Learned estimates of DFT results:

GaVF5 (space group C2/c) by ML-r²SCAN+U -> predicted electronic band gap 1.8 eV